Rough figures, taken from calculations and perturbed at random.

Modelling the AlAs$_{0.625}$Sb$_{0.375}$–In$_{0.25}$Al$_{0.75}$As heterointerface (substrate: In$_{0.25}$Al$_{0.75}$As(001)) with approximate HSE06 + SOC, one finds that the valence band offset E$_v$(AlAs$_{0.625}$Sb$_{0.375}$) − E$_v$(In$_{0.25}$Al$_{0.75}$As) is about 0.6 eV.
The approximate r2SCAN (VASP, relaxed) functional places the Φ$_{Bn}$ shift for In for Si in plane 2 (site 4, with 2 Hf and 4 Si as neighbours) at a contact of amorphous Hf0.50Si0.50 on Si, sample 3 at about 0.0 eV.
The value we adopt for the approximate DFT (r2SCAN) ΔE$_{seg}$ (bulk Ge → interface) of B in place of Ge or Si at the interface of Ge on Si(001) (0.84×10¹⁴ per cm²) is about 0.03 eV.
Evaluating the Schottky barrier to the valence band for RhSn/diamond (110) (remark: this method failed its lab check) with approximate r2SCAN with HSE06 band edges gives about 0.9 eV.
Turning to the complex formed by substitutional P on the Si site and antisite C on the Si sublattice ($\mathrm{P_{Si}}$–$\mathrm{C_{Si}}$) in 4H-SiC, the approximate hybrid DFT (HSE06) metastable (0/-) acceptor level below the conduction band amounts to 0.12 eV.
With approximate hybrid DFT (HSE06), the metastable (0/-) acceptor level above the valence band for Si on Ga's site next to interstitial O in InGaZnO4 (P2/m, an ordered alloy) is about 1.96 eV.
The predicted ΔE$_{seg}$ (bulk Ge → interface) for Pb in place of Ge or Si at the interface of Ge on Si(110) (1.59×10¹⁴ per cm²), using approximate hybrid DFT (HSE06), is -0.02 eV.
In the approximate HSE06 + SOC description of the In$_{0.1875}$Ga$_{0.8125}$As–In$_{0.4375}$Ga$_{0.5625}$P heterointerface (substrate: GaAs(001)), the valence band offset E$_v$(In$_{0.1875}$Ga$_{0.8125}$As) − E$_v$(In$_{0.4375}$Ga$_{0.5625}$P) is 0.7 eV.
For Ti migration by the vacancy mechanism in La2O3 (P-3m1, hexagonal, on La's site, paired with a vacancy of La, charge -2), we find the approximate DFT (r2SCAN) activation barrier for 3D migration (upper bound) to be 3.3 eV.
The approximate DFT (r2SCAN) functional places the E$_{bind}$ (($\mathrm{Al_{Si}}$–$\mathrm{Ti_{Hf}}$)$^{-}$ formed from $\mathrm{Al_{Si}}^{-}$ + $\mathrm{Ti_{Hf}}^{0}$, isolated defects minus complex) for Al on Si's site next to Ti on Hf's site in HfSiO4 (I41/amd) at 0.1 eV.
We report the approximate r2SCAN+rVV10 with HSE06 band edges valence band offset E$_v$(BaMg$_2$As$_2$) − E$_v$(Sr$_2$ZnN$_2$) for a BaMg$_2$As$_2$ (0001) (P$\bar{3}$m1)/Sr$_2$ZnN$_2$ (001) (I4/mmm) heterostructure as 0.60 eV.
The approximate DFT (r2SCAN) functional places the E$_{rel}$ (lowest found at r = 4.18 Å, q = -2, zero at the nearest pair) for the complex formed by substitutional N on the O site and substitutional Al on the Hf site ($\mathrm{N_{O}}$–$\mathrm{Al_{Hf}}$) in o-HfO$_2$ (No. 29) at -0.09 eV.
The approximate DFT (r2SCAN) value of the ΔE vs. main interface site (Si site, atomic layer 1 of Si) for GaP on Si(001) with Mg incorporated on Si sites at the interface (incorporated dose: 1.69x10^14 at/cm2) is about 0.00 eV.
Property: E$_m$ in the (0 0 1) plane; system: In migration by the vacancy mechanism in TaN (P-6m2, WC-type, on Ta's site, paired with a vacancy of Ta); approximate DFT (r2SCAN) value: 4.10 eV.
The predicted impurity energy in bulk GaAs relative to bulk germanium for F as an interstitial at the interface of GaAs on Ge(001) (1.55×10¹⁴ per cm²), using approximate DFT (r2SCAN), is -0.27 eV.
For the complex formed by substitutional Y on the Al site and substitutional C on the O site ($\mathrm{Y_{Al}}$–$\mathrm{C_{O}}$) in α-Al$_2$O$_3$ (remark: C_O–Y_Al(+6) may not be converged; the host may rearrange around C_O–Y_Al(+6)), approximate DFT (r2SCAN) gives the metastable (6+/5+) transition level above the valence band as 0.42 eV.
Going by approximate hybrid DFT (HSE06), the E$_{bind}$ (neutral pair from neutral constituents, isolated defects minus complex) for the complex formed by a F interstitial defect and substitutional B on the C site ($\mathrm{F_{i}}$–$\mathrm{B_{C}}$) in 4H-SiC (No. 186) should be about 3.24 eV.
Approximate r2SCAN+rVV10 with HSE06 band edges valence band offset E$_v$(BaO$_2$) − E$_v$(NaMgF$_3$) for a BaO$_2$ (001) (I4/mmm)/NaMgF$_3$ (010) (Pnma) heterostructure: 3.6 eV.
